Ru3Si (P4/mmm, tetragonal) by ML-DFT-r2SCAN -> average linear thermal expansion coefficient at room temperature 7.8 10⁻⁶/K
junction between β-Al0.25In0.25Ga1.5O3 and β-AlInxGa1−xO3 (x = 0.25), pseudomorphic on β-Al1.25In0.25Ga0.5O3(−201) by an ML model of a dielectric-dependent hybrid + spin-orbit coupling (remark: this method failed a lab check) -> valence band offset (β-Al0.25In0.25Ga1.5O3 relative to β-AlIn0.25Ga0.75O3) 0.18 eV
RbHfO(AsO4) (Pm, monoclinic) by ML-DFT-r2SCAN -> mh* 3.12 m_e
Ni3PbSe2S3 (Cmcm) by ML-r2SCAN+rVV10 -> estimated E_gap 0.00 eV
TiSn3O8 (Immm), interstitial B by an ML model of the study of a defect (r2SCAN, against HSE06's band edges) (remark: further charges may be stable) -> energy of formation of the defect with the Fermi energy at the gap centre, in the growth limit that favours it -0.54 eV
KAl3Se5 (P21212) by ML-DFT-r2SCAN -> ΔHf -1.16 eV/atom
La3Co7Cu2 (R-3m, rhombohedral) by ML-DFT-r2SCAN -> estimated E_gap 0.00 eV
39.7Sc2O3·47.3TiO2·13Bi2O3 glass by ML-r2SCAN+rVV10 (remark: a learned potential made the glass) -> density ρ 5.01 g/cc
LiYF4 (112)–Al (001) interface by ML-r2SCAN+rVV10 with HSE06 band edges -> n-SBH 3.46 eV
Al0.7Si0.3O1.46N0.127 glass by ML-r2SCAN+rVV10 (remark: a learned potential made the glass) -> density ρ 2.93 g/cc
crystalline Ni3Al/Al2O3 interface by ML-DFT-r2SCAN (remark: a learned potential made the glass) -> W_sep (unrelaxed) 1.51 J/m2
Hf3Y/Al2O3 interface by ML-DFT-r2SCAN (remark: a learned potential made the glass; this method failed a lab check) -> WF_eff 3.48 eV
LuPtAl (P2, monoclinic) by ML-DFT-r2SCAN -> ωp 2.95 eV
Cs7La7MoO17 (Cmc21), (100) surface by ML-DFT-r2SCAN -> ionization energy 2.55 eV
GaBiO3 (0001) (R-3, rhombohedral), from the bulk band edges by ML-DFT-HSE06 -> ionization energy 5.35 eV
Ra2PbTiO6 (P4mm, tetragonal) by ML-DFT-r2SCAN -> estimated E_gap 1.04 eV
Rb3PuO4(OH)2·2H2O (P21/c, monoclinic) by ML-DFT-r2SCAN -> CBM effective mass 29 m_e
magnesium diphosphate (C2/c, monoclinic), native O interstitial by ML-r2SCAN with HSE06 band edges (remark: further charges may be stable) -> (+1/0) charge transition level above the VBM 1.21 eV
Fd-3m PrPt2(100) on P42/nmc HfO2(001) by ML-r2SCAN+rVV10 with HSE06 band edges (remark: this method failed a lab check; 4f levels left out) -> n-SBH 1.89 eV
WMo2N3 (P-62m, hexagonal) by ML-DFT-r2SCAN -> ΔHf -0.46 eV/atom
LaOF (100) (P4/nmm) covered by Ba2HfS4 (001) (I4/mmm) by ML-r2SCAN+rVV10 with HSE06 band edges -> valence band offset (Ba2HfS4 relative to LaOF) 1.62 eV
Al (100) (Fm-3m)/ZnSiN2 (100) (Pna21) stack by ML-r2SCAN+rVV10 with HSE06 band edges (remark: this method failed a lab check) -> n-SBH 1.99 eV
Al alloyed with I (T = 700 K) by ML-DFT-r2SCAN -> Gibbs free energy of grain boundary segregation -1.77 eV
crystalline Hf3ZrC4 on amorphous Al2O3 with 7 O/nm² between them by ML-DFT-r2SCAN (remark: a learned potential made the glass) -> W_sep (unrelaxed) 1.70 J/m2